Approximate values: calculated results with some random noise added.

The table lists the approximate HSE06 migration barrier along [0 1 0] for diffusion of interstitial Au in θ-alumina (singly positive) as about 0.34 eV.
Q: What is the approximate HSE06 triple donor level (3+/2+) below Ec for a complex of C-site S and Si-site As (S_C–As_Si) in 4H-silicon carbide? A: 2.0 eV.
The band offset VBM(bottom layer) − VBM(top layer) that approximate r2SCAN+rVV10 with HSE06 band edges assigns to Bi2Te2Se on PtO2 (remark: this method failed a lab check: barrier for holes) is about -2.2 eV.
At the approximate HSE06 + SOC level, the change in electron Schottky barrier height for B for Si in plane 3 (site 4, with 4 Si as neighbours) at a contact of amorphous Ti0.50Si0.50 on Si, sample 14 is 0.40 eV.
With the approximate r2SCAN+rVV10 with HSE06 band edges functional, the band offset CBM(film) − CBM(substrate) for C2/c ZnSiO3(110) deposited on P213 RuSi(100) works out to 0.8 eV.
